# Machine-learning estimates for known or invented materials (not calculations)

[ML-r2SCAN+rVV10] 1L palladium diselenide on a Ti3C2Cl2 electrode: unrelaxed separation energy per unit area = 0.2 J m⁻²
[ML-r2SCAN+rVV10] 1L germanium monosulfide on a nickel disilicide (111) electrode: unrelaxed separation energy per unit area = 1.1 J m⁻²